Surrogate-model predictions

Crystal	Method	Remark	Result
rhombohedral ZnPtF6(01-12) covered by pyroxene-type BiGaO3(010)	estimated r2SCAN+rVV10	-	work of separation (WoS) 0.43 J m⁻²
cubic NaBr(110) covered by orthorhombic PdGe(011)	estimated r2SCAN+rVV10	this method failed a lab check: work of separation	work of separation (WoS) 0.37 J m⁻²
cubic FeNi3(100) covered by cubic LaSn3(100)	estimated r2SCAN+rVV10	-	work of separation (WoS) 3.42 J m⁻²
bcc Na(100) covered by cubic SrTl(110)	estimated r2SCAN+rVV10	-	work of separation (WoS) 0.66 J m⁻²
hexagonal Ru(10-10) covered by tetragonal TiAl3(112)	estimated r2SCAN+rVV10	-	work of separation (WoS) 4.79 J m⁻²
Re(0001) on NbC(110) (rock salt structure)	estimated r2SCAN+rVV10	this method has passed no lab check, and failed one on pairs that react	interfacial cleavage energy 5.27 J m⁻²
D0a TaNi3(010) covered by hexagonal Cd(10-10)	estimated r2SCAN+rVV10	-	work of separation (WoS) 3.14 J m⁻²
monoclinic AlGa3N4(010) [wurtzite (11-20)] covered by cubic CuCl(100)	estimated r2SCAN+rVV10	-	work of separation (WoS) 1.25 J m⁻²